Typical ML-estimated electron affinity of CFH6I3Sn (Pm-3m): 4.0 eV